Predictions of a model fitted to DFT for known or invented materials (not simulated directly):

We ran ML-HSE06 + SOC on the junction between In$_x$Al$_{1-x}$N (x = 0.125) and In$_x$Al$_{1-x}$N (x = 0.0625) (substrate: AlN(10$\bar{1}$0)) (remark: this method failed a lab check) and found that its conduction band discontinuity ΔE$_c$ (positive if higher in the second layer) is 0.38 eV.

When the junction between Al$_x$Ga$_{1-x}$N (x = 0.1875) and In$_{0.1875}$Al$_{0.125}$Ga$_{0.6875}$N (substrate: AlN(0001)) is calculated with ML-HSE06 + SOC (remark: this method failed a lab check), the conduction band discontinuity ΔE$_c$ (positive if higher in the second layer) is -0.66 eV.

We ran ML-HSE06 + SOC on GaAs/In0.1875Al0.5625Ga0.25As on GaAs(110) (remark: this method failed a lab check) and found that its conduction band discontinuity ΔE$_c$ (positive if higher in the second layer) is 0.24 eV.

When the junction between InAs$_{1-x}$P$_x$ (x = 0.5) and Al$_x$Ga$_{1-x}$Sb (x = 0.0625) (substrate: GaSb(001)) is calculated with ML-HSE06 + SOC (remark: this method failed a lab check), the conduction band discontinuity ΔE$_c$ (positive if higher in the second layer) is 0.68 eV.